Compound  Space group  Theory  Remark  Result
amorphous InSnZrOx (In:Sn:Zr = 38:34:28)  -  ML-DFT-r2SCAN  a learned potential made the glass  static relative permittivity ε_r 17
monoclinic Sr₂Al₂Se₅  C2/c  ML-DFT-HSE06  -  estimated VBM–CBM gap 3.5 eV